Machine-learning estimates, not calculations

{"formula": "film of tetragonal HfSiS(001) on L12 Ni3Si(100)", "xc": "ML-r²SCAN+rVV10", "work of interfacial separation [J/m2]": 2.53}
{"formula": "Fm-3m ScSe(100) on Pnma Sr2Sn(001)", "xc": "ML-r²SCAN+rVV10", "remark": "this method failed a lab check: work of separation", "work of interfacial separation [J/m2]": 0.67}
{"formula": "Al(111) on a HfSi(111) (FeB type) substrate", "xc": "ML-r²SCAN+rVV10", "remark": "this method has passed no lab check, and failed one on pairs that react", "work of separation (WoS) [J/m2]": 2.25}
{"formula": "C2/m Ga2O3(100) on R-3m LiRhO2(10-14)", "xc": "ML-r²SCAN+rVV10", "work of interfacial separation [J/m2]": 2.5}
{"formula": "Nb(110) on a VC(001) (rock salt type) substrate", "xc": "ML-r²SCAN+rVV10", "remark": "this method has passed no lab check, and failed one on pairs that react", "work of separation (WoS) [J/m2]": 4.19}
{"formula": "film of hexagonal VP(10-10) on cubic NbC(100)", "xc": "ML-r²SCAN+rVV10", "work of interfacial separation [J/m2]": 2.32}
{"formula": "film of orthorhombic NiSi(001) on cubic BaS(100)", "xc": "ML-r²SCAN+rVV10", "remark": "this method failed a lab check: work of separation", "work of interfacial separation [J/m2]": 0.95}
{"formula": "film of rock-salt ThSe(100) on L12 HfIr3(100)", "xc": "ML-r²SCAN+rVV10", "work of interfacial separation [J/m2]": 3.7}
{"formula": "P4/mbm V3B2(201) on Pm-3m YPt3(110)", "xc": "ML-r²SCAN+rVV10", "work of interfacial separation [J/m2]": 5.01}
{"formula": "film of cubic MgSe2(110) on cubic ScAuSn(110)", "xc": "ML-r²SCAN+rVV10", "work of interfacial separation [J/m2]": 1.92}
{"formula": "film of tetragonal Ca4As2O(101) on cubic Li3Sb(111)", "xc": "ML-r²SCAN+rVV10", "work of interfacial separation [J/m2]": 1.02}
{"formula": "film of orthorhombic Cu2GeTe3(101) on cubic Xe(111)", "xc": "ML-r²SCAN+rVV10", "remark": "this method failed a lab check: work of separation", "work of interfacial separation [J/m2]": 0.19}
{"formula": "film of cubic TiW(110) [bcc (110)] on hexagonal MgB2(10-11)", "xc": "ML-r²SCAN+rVV10", "work of interfacial separation [J/m2]": 4.21}
{"formula": "film of SiC(100) (F-43m) on cubic HfPdSn(100)", "xc": "ML-r²SCAN+rVV10", "work of interfacial separation [J/m2]": 3.95}
{"formula": "TiN(001) on Y-ended YB2(0001) (aluminium diboride structure)", "xc": "ML-r²SCAN+rVV10", "remark": "this method has passed no lab check, and failed one on pairs that react", "work of separation (WoS) [J/m2]": 1.74}
{"formula": "film of tetragonal NbTe4(100) on orthorhombic Ba2ZnAs2(010)", "xc": "ML-r²SCAN+rVV10", "remark": "this method failed a lab check: work of separation", "work of interfacial separation [J/m2]": 0.68}